Estimates for ideal, clean interfaces

Formula	Method	Remark	Interfacial work of separation [J/m2]
cubic titanium nitride (100) deposited on cubic gallium antimonide (110)	ML-predicted r²SCAN+rVV10	this method failed a lab check: work of separation	0.73